Task: estimate the ML-r²SCAN+rVV10 result for melt-quenched amorphous Si-N (48 at.% N, balance Si, density 2.895 g/cm³) (remark: a learned potential made the glass).
Answer: energy of formation -0.8 eV per atom

Task: estimate the ML model of a dielectric-dependent hybrid with spin–orbit coupling result for the interface of AgSbO₃ with BaSn₀.₅Ti₀.₅O₃ grown on Ca₀.₅Pb₀.₅Zr₀.₅Ge₀.₅O₃(001) (remark: this method failed a lab check).
Answer: valence band discontinuity ΔEv (positive if higher in the first layer) 0.8 eV

Task: estimate the ML-r²SCAN+rVV10 with HSE06 band edges result for V₂B₃ (010) on top of Ba₂OTe (001) (remark: this method failed a lab check).
Answer: n-type Schottky barrier height 0.0 eV

Q: What does ML-HSE06 give for the Ca₂SnSbAs (1 0 1̄) surface in P2₁/m (from the bulk band edges)?
A: The ionization energy is 3.9 eV.